Learned estimates of DFT results for real and hypothetical materials (not calculations)

* Sn₈ZrPt₇O₃₂ (Fmm2, No. 42): ML-HSE06 estimated E_gap 2.5 eV
* Ag2ZnSiTe2S2 (P1): ML-r²SCAN+rVV10 formation energy from the elements -0.4 eV atom⁻¹
* Ca₇MgTi₈Ag₁₆S₃₂ (I222, No. 23): ML-HSE06 estimated E_gap 1.7 eV
* orthorhombic perovskite-structured LaScO₃(001)/Pb(111) interface: ML-r²SCAN+rVV10 (remark: this method failed a lab check) reversible work per unit area to separate the interface into two free surfaces 0.6 J m⁻²
* film of RbLaO₂(0001) on rhombohedral Al₂O₃(011̄2), coincidence cell 2: ML-r²SCAN+rVV10 with HSE06 band edges ΔE_v (RbLaO₂ relative to Al₂O₃) 5.6 eV
* Ta₃O₄N (P1̄, No. 2): ML-r2SCAN bulk modulus B_0 236 GPa
* (SiO₂)₀.₈₆(BaO)₀.₁₄ glass: ML-r²SCAN+rVV10 (remark: a learned potential made the glass) modulus of elasticity 58 GPa
* Ga(111)/Ca₄As₂O(001) junction: ML-r²SCAN+rVV10 (remark: this method failed a lab check) work per unit area to separate the interface into two free surfaces 1.0 J m⁻²